These calculated values have been blurred a little, so none is exact.

Result for an interfacial Ga_Ge or Ga_Si defect in the Si0.75Ge0.25/Si(001) heterostructure (1.69 × 10¹⁴ atoms per square centimeter) (remark: the alloy is an ordered stand-in), approximate DFT (r2SCAN) level, energy to move the dopant from the silicon interior to the Si0.75Ge0.25 interior: -0.35 eV.
Entry for an iron dopant on a titanium site (FeTi) in tetragonal strontium titanium trioxide (I4/mcm) (remark: sensitive to the host's soft mode; the perfect host can distort, which the reference lacks): approximate DFT (r2SCAN) metastable (0/−) CTL above the VBM = 0.97 eV.
Within approximate DFT (r2SCAN), the energy of vacancy formation for diffusion of the Au_Ta-v_Ta complex in bcc elemental tantalum comes to about 3.06 eV.
The short answer is that the approximate hybrid DFT (HSE06) ΔE_m for 3D migration for bromine diffusing interstitially in rhombohedral lithium metatantalate (q = -1) (remark: In r2SCAN another form that isn't compact lies up to 0.5 eV below the one that the barrier counts from; The lowest form's or the saddle's largest moves, in the smaller cell and then in HSE06, add up to over 0.8 Å, so HSE06's value is less sure) is 1.12 eV.
With approximate r2SCAN+rVV10 with HSE06 band edges, the p-type barrier height for hexagonal Zn(0001)/hexagonal Na3Sb(0001) (remark: this method failed a lab check: a barrier's change between two metals on one substrate) is 0.2 eV.
The table lists the approximate DFT (r2SCAN) GB segregation free energy for O dissolved in Rh at 500 K as -1.25 eV.
In the case of orthorhombic NiGe(001)/kesterite Cu2ZnSnS4(100) (remark: this method failed a lab check: a barrier's change between two metals on one substrate), the p-type barrier height from approximate r2SCAN+rVV10 with HSE06 band edges is about 0.9 eV.
The (−/2−) CTL above the VBM for Al on Y's site next to Si on Y's site in cubic Y2O3 (Ia-3) (remark: some electrons of Al_Y–Si_Y(-2) may be the host's own), according to approximate PBE0, is about 5.42 eV.
We report the approximate r2SCAN+rVV10 ideal work of separation for cubic ScAl3(111) deposited on NaTl-type LiGa(111) as 1.66 J/m^2.
With the approximate r2SCAN+rVV10 functional, the ideal work of separation for hexagonal YCu5(10-10) deposited on hexagonal CaIn2P2(0001) (remark: this method failed a lab check: work of separation) works out to about 2.54 J/m^2.
Based on approximate HSE06 (Ansatz, unrelaxed, k points: 2), the segregation energy E_seg from the bulk for a-Ti0.50(Si,Ge)0.50/Si0.5Ge0.5 contact sample #11 with As_Ge at film site #3 (1 Ti + 3 Ge coordination) is estimated at about -1.16 eV.
Within approximate r2SCAN+rVV10, the ideal work of separation for orthorhombic AuSn4(001) deposited on trigonal NiTe2(0001) comes to about 0.18 J/m^2.
Based on approximate hybrid DFT (HSE06), the binding energy (Ge_Si⁰ + Ge_Si⁰ → (Ge_Si–Ge_Si)⁰, positive = bound) for Ge on Si's site next to Ge on Si's site in alpha-quartz SiO2 (P3221) is estimated at 0.16 eV.
The approximate DFT (r2SCAN) result for the ΔE_m for 3D migration of Ge migration by the interstitial mechanism in GaP (F-43m, zinc-blende, charge +2) is 1.0 eV.
